- monoclinic Na4ZnCuSiSn in No. 6: ML-r2SCAN C12 15 GPa
- C8H4FeN2O4 in Pnma: ML-r2SCAN+rVV10 C12 21 GPa
- orthorhombic Sc2CdCo in No. 63: ML-r2SCAN C12 47 GPa
- SiIn6Sn in P321: ML-r2SCAN C12 37 GPa
- orthorhombic Mn3Sb2Te6As in No. 38: ML-r2SCAN+rVV10 C12 27 GPa
- YbRh2Sb2 in I4/mmm: ML-r2SCAN C12 74 GPa
- Gd2Ni2Sb in Cmmm: ML-r2SCAN C12 69 GPa
- orthorhombic Na5Tl5H8Br12 in No. 63: ML-r2SCAN+rVV10 C12 12 GPa
- ScTiIn3Pd11 in R-3: ML-r2SCAN C12 128 GPa
- monoclinic NbBi2 in No. 12: ML-r2SCAN C12 50 GPa
- monoclinic GdMoO5 in No. 14: ML-r2SCAN C12 49 GPa
- hexagonal Zr6AuMn2 in No. 189: ML-r2SCAN C12 71 GPa
- tetragonal Pt2AgSn in No. 123: ML-r2SCAN C12 141 GPa
- ErSi in Pnma: ML-r2SCAN C12 64 GPa
- trigonal KNb6Te8 in No. 143: ML-r2SCAN+rVV10 C12 37 GPa
- TiMnPt2Al2 in P-3m1: ML-r2SCAN C12 138 GPa
- tetragonal Ba3SrZn4 in No. 123: ML-r2SCAN C12 13 GPa
- tetragonal HfSc12TiIn10 in No. 109: ML-r2SCAN C12 39 GPa
- monoclinic Ba(NH2)2 in No. 14: ML-r2SCAN C12 18 GPa
- trigonal Ag3Sn4 in No. 143: ML-r2SCAN C12 51 GPa
- tetragonal MnCoSn in No. 107: ML-r2SCAN C12 78 GPa
- Ti4F5 in I4/m: ML-r2SCAN+U C12 42 GPa
- monoclinic Hg5W2O12 in No. 12: ML-r2SCAN+U C12 57 GPa
- monoclinic As7H3NO4Sn in No. 14: ML-r2SCAN+rVV10 C12 10 GPa
- rhombohedral Gd6TeO12 in No. 148: ML-r2SCAN C12 110 GPa
- La2Sc2Ag2Au in R-3m: ML-r2SCAN C12 49 GPa
- cubic Y3InAs in No. 221: ML-r2SCAN C12 24 GPa
- monoclinic La2Tm3Ru2 in No. 15: ML-r2SCAN C12 41 GPa
- trigonal OCaMg2In2 in No. 164: ML-r2SCAN C12 45 GPa
- orthorhombic Ag2MnGeS4 in No. 31: ML-r2SCAN+rVV10 C12 51 GPa
- hexagonal Y3CuAl3Sn2 in No. 189: ML-r2SCAN C12 54 GPa
- orthorhombic K2Cu3Se4 in No. 69: ML-r2SCAN+rVV10 C12 20 GPa